Machine-learning estimates, not calculations

With ML-HSE06, we obtain for a nearest-neighbor pair of a Ni atom at an interstitial site and a Mn_i interstitial in monoclinic HfO2 (remark: shallow levels aren't counted) a transition level above valence band (0/-1) of 4.32 eV.